Crystal, Symmetry, Case, Method, Remark, Result
Cu2HgGeS4, "Pmn21, orthorhombic", V_Hg center, ML-r²SCAN with HSE06 band edges, further charges may be stable, acceptor level (-1/0) above Ev 0.00 eV
Sr8Ca7AuO16, "C2/m, monoclinic", -, ML-hybrid DFT (HSE06), -, electronic part of the relative permittivity (εel) 3.70